A fitted model's guesses for real and hypothetical materials

With ML-HSE06, we obtain for a Tb-for-Mg substitution (Tb(Mg)) in triclinic calcium magnesium pyrophosphate (P-1, no. 2) (remark: further charges may be stable; 4f levels left out) an ε(0/1-) − E_v of 6.10 eV. Calculations on rhombohedral Sc3TaN4 (R-3m, no. 166) with ML-r2SCAN yield a bulk modulus B_0 of 250 GPa. With ML-r2SCAN, we obtain for orthorhombic Y3Al9Ni2BW (Immm, no. 71) a ħω_p of 2.74 eV. Calculations on triclinic CsZnVO4·H2O (P1, no. 1) with ML-r2SCANh (remark: without LO-TO splitting) yield a highest optical phonon frequency at Γ of 3579 1/cm. Calculations on triclinic V8Co8O27 (P1, no. 1) with ML-r2SCAN yield an effective mass of electrons of 15.8 mₑ. Calculations on a-Si33As17Te50 (at.%) with ML-HSE06 (remark: a learned potential made the glass) yield a predicted E_g (without band tails) of 1.70 eV. Calculations on crystalline Ni3Tc deposited on a-HfO2, interfacial oxygen 7 nm⁻² with ML-r2SCAN (remark: a learned potential made the glass; this method failed a lab check) yield an effective metal work function of 5.48 eV. With ML-r2SCAN, we obtain for Cu at infinite dilution in cubic platinum (Fm-3m, no. 225) an E_sol relative to the pure solute element of -0.45 eV. With ML-HSE06, we obtain for tetragonal chromium phosphide (I41md, no. 109) a predicted bandgap energy of 0.00 eV. With ML-r2SCAN+U, we obtain for orthorhombic Fr2CoF6 (Cmm2, no. 35) a formation energy from the elements of -2.43 eV/atom. Calculations on CsTaS4 (Cm) with ML-r2SCAN yield an optical dielectric constant calculated with r2SCAN of 4.99. With ML-r2SCAN+rVV10, we obtain for a-Al35C29H36 (at.%, density 1.903 g/cm³) (remark: a learned potential made the glass) a modulus of elasticity of 113 GPa. Calculations on monolayer h-BN on an Ag(111) electrode with ML-r2SCAN+rVV10 with HSE06 band edges (remark: this method failed a lab check) yield a Φ_Bn of 2.67 eV. With ML-r2SCAN, we obtain for rhombohedral Sr6Ag3As6Pd (R-3m, no. 166) a bulk modulus B_0 of 54 GPa. Calculations on orthorhombic SiS2(010) on top of tetragonal ZnGeAs2(110) with ML-r2SCAN+rVV10 with HSE06 band edges yield a valence band offset ΔE_v (positive if lower in ZnGeAs2) of -1.91 eV. Calculations on the LaxY1−xInO3 (x = 0.5)/PbHfxSn1−xO3 (x = 0.25) interface on LaScO3(001) with an ML model of a dielectric-dependent hybrid + spin-orbit coupling (remark: this method failed a lab check) yield a conduction band offset ΔE_c (positive if lower in La0.5Y0.5InO3) of -0.96 eV.